Calculated results with some random noise added

Formula; Space group; System; Theory; Remark; Result
4H-SiC; P63mc; As substituting for Si paired with Ti replacing a Si atom; approximate HSE06; -; binding energy (positive if they attract) (Fermi level at the valence band's top) -0.19 eV
α-Al2O3; -; nearest-neighbour pair of Ca at a site normally held by Al and one Ga atom in place of a host Al atom; approximate HSE06; -; ε(0/-1) − E_V 0.71 eV
hexagonal La2O3; -; Si on La's site next to Si on La's site; approximate HSE06; -; +2/0 level, VBM-referenced 4.05 eV
wurtzite GaN; P63mc; Ca_Ga substitutional defect paired with As on the N sublattice at nearest-neighbour distance; approximate HSE06; As_N–Ca_Ga can rearrange into a lower defect; +2/+1 level, VBM-referenced 0.66 eV
cubic BN; -; nearest-neighbour configuration of the N vacancy and the B monovacancy; approximate HSE06; "v_B(-3) may not be converged; v_N can rearrange into a lower defect"; binding energy for E_F pinned at the conduction band's bottom 1.23 eV
baddeleyite-type HfO2; -; N_O-Cu_i pair; approximate HSE06; -; binding energy for N_O(+2) + Cu_i(+2) → N_O–Cu_i(+4) -0.49 eV
diamond; -; Be on C's site next to Be on C's site; approximate HSE06; -; association energy for Be_C(-1) + Be_C(-1) → Be_C–Be_C(-2) 2.2 eV